# Neural-network predictions for real and hypothetical materials (not first-principles results)

[ML-r²SCAN] K1 Mg5 O12 P1 Si2 (R3m), (01-15) slab: E_surf = 1.30 J/m²
[ML-r²SCAN] Bi1 Ga1 O7 Ru1 Y4 (Cmmm), neutral yttrium-site vacancy (V_Y), Y-rich: defect formation energy = 6.76 eV
[ML-r²SCAN] Ni1 Sb1 (P6_3/mmc), (0001) slab: E_surf = 1.29 J/m²
[ML-r²SCAN] La3 Pd4 Sn4 (Immm), (107) slab: work function = 3.68 eV
[ML-r²SCAN+rVV10 with HSE06 band edges] Cr(110) coating on SrHfO3(001): Schottky barrier to the conduction band = 1.26 eV
[ML-r²SCAN] a-SiO2/a-HfO2 (oxide layer: 50% Pb + 50% La) (remark: a learned potential made the glass; this method failed a lab check; the HfO2 is largely crystalline): threshold voltage shift = -0.804 V
[ML-r²SCAN] a-SiO2/a-HfO2 interface with AgO_x interlayer (Ag dose 3.6×10¹⁴ cm⁻²) (remark: a learned potential made the glass; this method failed a lab check; the HfO2 is largely crystalline): threshold voltage shift = -0.945 V
[ML-r²SCAN] Na2Li2SO5 (P-1): electronic part of the relative permittivity (εel) = 2.30
[ML-r²SCAN with HSE06 band edges] Ba6 F26 Mg7 (Immm), fluorine-site vacancy (V_F) (remark: further charges may be stable): E(0/1-) - E_VBM = 8.37 eV
[ML-r²SCAN] Ag4 Ir1 Pd8 Rh3 (R-3m): estimated bandgap = 0.00 eV
[ML-r²SCAN] Pt, Ga as a dilute alloying solute: heat of solution with respect to the pure elemental solute = -1.84 eV
[ML-r²SCAN+rVV10 with HSE06 band edges] Hg2 Se3 Zn1 (Imm2), antisite selenium on the mercury sublattice (Se_Hg), growth conditions most conducive to defect formation (remark: further charges may be stable): defect formation energy at mid-gap = 1.30 eV
[ML-r²SCAN] Li3Mn2V24C4 (P-31c), (10-12) surface: E_surf = 2.35 J/m²
[ML-r²SCAN+rVV10 with HSE06 band edges] rhombohedral KLaO2(10-14)/hexagonal BN(0001) junction: hole barrier from KLaO2 into BN = 1.97 eV
[ML-HSE06 on a learned potential's paths] ScPtSb (C2), Sc migration by the vacancy mechanism, path: the easiest: migration barrier Em = 2.16 eV
[ML-r²SCAN] Cd2 O4 Si1 (Pnma): average lattice thermal conductivity κL at 300 K without isotope scattering (Boltzmann transport equation, r2SCAN) = 4.5 W m-1 K-1
[ML-r²SCAN+rVV10] apatite Ca5P3O12F(0001) on top of cubic CsHgF3(110) (remark: this method failed a lab check): separation work = 0.85 J/m²
[ML-r²SCAN] O16 Sn1 Ti1 Zr6 (I-4): static dielectric constant ε0 = 34.9
[ML-DD-RSH-CAM] O4 Ta1 Y1 (C2/c), substitutional tungsten on the tantalum site (W_Ta) (remark: further charges may be stable): E(1+/0) - E_VBM = 4.25 eV
[ML-r²SCAN] In3 Nd5 Ni3 Zn5 (I4/mmm): intrinsic resistivity at 300 K = 89 micro-ohm cm
[ML-r²SCAN+rVV10] Ba1 Pd1 Pt1 Sb2 (I4/mmm): B0 = 89 GPa
[ML-r²SCAN+rVV10] BL LuOI (remark: this method failed a lab check): interfacial work of separation = 0.265 J/m²
[ML-r²SCAN] Al1 Cu1 (Pmma), (001) slab: work function = 4.47 eV
[ML-r²SCAN+rVV10] amorphous Mo65Zr28Si7 oxynitride with 11% N (remark: a learned potential made the glass): Young's modulus of elasticity = 76 GPa